Q: What does ML-r2SCAN+rVV10 give for a film of Co (0001) on W2C (101) (remark: this method failed a lab check)?
A: The ideal work of separation is 4.16 J/m2.

Task: estimate the ML-r²SCAN result for tetragonal CuCa2Si2O7 (P-42_1m, #113).
Answer: effective mass (holes) 9.1 m_e

Q: What does ML-r2SCAN+rVV10 give for monoclinic Be3Sr8Se6S4 (C2/m, #12) (remark: without LO-TO splitting)?
A: The top zone-centre optical mode is 580 cm^-1.

Task: estimate the ML-r²SCAN result for Cs2SnTe5 (I4/mcm) (temperature: 300).
Answer: Tr(κ_L)/3 of the isotopically pure material at room temperature (BTE, r2SCAN functional) 0.47 W m⁻¹ K⁻¹